Cmc21 WP2(010) on Fm-3m AgCl(100), fit 4 by ML-r²SCAN+rVV10 (remark: this method failed a lab check) → ideal work of separation 0.7 J/m²
hexagonal NbGe2(0001) on a cubic YMg(110) substrate by ML-r²SCAN+rVV10 (remark: this method failed a lab check) → ideal work of separation 2.9 J/m²